# Predictions of a model fitted to DFT (not calculations)

Task: estimate the ML-r²SCAN+D3 result for melt-quenched amorphous Sn₉Ge₁₈Si₇₃ (at.%) (remark: a learned potential made the glass).
Answer: estimated band gap (tail states excluded) 1.61 eV

Task: estimate the ML-HSE06 hybrid DFT result for melt-quenched amorphous Ga₁₇Ge₁₀Sb₃₁Te₃₁S₁₁ (at.%) (remark: a learned potential made the glass).
Answer: estimated band gap (tail states excluded) 1.43 eV

Task: estimate the ML-r²SCAN+D3 result for melt-quenched amorphous As₂₀Se₂₇S₅₃ (at.%) (remark: a learned potential made the glass).
Answer: estimated band gap (tail states excluded) 1.93 eV

Q: What does ML-HSE06 hybrid DFT give for amorphous Ge35As26Si12S27 (remark: a learned potential made the glass)?
A: The estimated band gap (tail states excluded) is 1.77 eV.